Estimated by a model fitted to DFT

Compound, Space group, System, Method, Pairing energy for EF at the CBM (> 0 is attractive) [eV]
zinc-blende GaSb, F-43m, Te on Sb's site next to interstitial Na, surrogate HSE06 hybrid DFT, 0.05